Estimated by a model fitted to DFT

Within ML-estimated HSE06, the Va_C-Zn_C complex in 4H-SiC in P6_3mc is found to have a pairing energy (isolated defects minus complex) for Zn_C (q = 0) + Va_C (q = +2) -> (Zn_C-Va_C) (q = +2) of 2.04 eV.